Estimated by a model fitted to DFT

monoclinic HfO2 (space group P21/c), Cu on Hf's site next to a vacancy of O
functional: surrogate HSE06
remark: shallow levels aren't counted
transition level above valence band (+1/0): 1.47 eV

cubic In2O3, Li occupying one In site paired with Na occupying one In site at nearest-neighbour distance
functional: ML-HSE06
binding energy (positive if they attract) (Fermi level at mid-gap): 0.8 eV

β-Si3N4 (space group P63/m), Li on Si's site next to Sr on Si's site
functional: surrogate HSE06
association energy for Li_Si(0) + Sr_Si(+1) → Li_Si–Sr_Si(+1): 2.77 eV

4H-SiC (space group P63mc), Ga substituting for C directly beside substitutional O on the C site
functional: ML-HSE06
remark: shallow levels aren't counted
energy of the +1/0 transition above the valence band top: 2.44 eV

cubic BAs (space group F-43m), Cd_B substitution next to gallium substituting for boron
functional: estimated HSE06
binding energy of the pair in charge state -1: -0.16 eV

β-Ga2O3, first-neighbour pair formed by a single Zr atom replacing Ga and one Mn atom in place of a host Ga atom
functional: estimated HSE06
remark: shallow levels aren't counted
transition level above valence band (+2/+1): 1.32 eV

ZB GaAs, In_Ga-K_Ga pair
functional: estimated HSE06
remark: shallow levels aren't counted
ε(0/-1) above the valence band maximum: 0.46 eV

bulk 2H-WSe2, nearest-neighbour configuration of the As_W substitutional defect and In on the W sublattice
functional: estimated HSE06
remark: shallow levels aren't counted
transition level above valence band (-1/-2): 0.9 eV

Ge (space group Fd-3m), Mg_Ge-V_Ge pair [-2], diamond-cubic
functional: ML-predicted r2SCAN
long-range migration barrier: 1.19 eV

zinc-blende AlAs, Ba on interstitial sites carrying total charge +2
functional: ML-predicted r2SCAN
diffusion barrier: 1.41 eV

alpha-quartz SiO2 (space group P3221), Ge on Si's site next to interstitial Cu
functional: ML-predicted HSE06
neutral complex dissociation energy: 1.27 eV

monoclinic ZrO2 (space group P21/c), W occupying one Zr site as a nearest neighbour of one Ge atom in place of a host Zr atom
functional: ML-predicted HSE06
binding energy (attraction positive) for Ge_Zr(-2) + W_Zr(+1) → Ge_Zr–W_Zr(-1): 0.57 eV

h-BN (space group P63/mmc), Cl on N's site next to interstitial Li
functional: ML-HSE06
remark: shallow levels aren't counted
transition level above valence band (+3/+1): 1.96 eV

C (space group Fd-3m), H on C moving with a neighbouring V_C [+1], diamond-cubic
functional: surrogate r2SCAN
migration barrier: 3.78 eV

Sc2O3 (space group Ia-3), Fe migration by the interstitial mechanism, bixbyite, charge 0
functional: surrogate HSE06
migration barrier: 0.88 eV

wurtzite GaN (space group P63mc), Br on N's site next to interstitial K
functional: ML-estimated HSE06
reaction energy gain for Br_N(+2) + K_i(+1) → Br_N–K_i(+3): -0.83 eV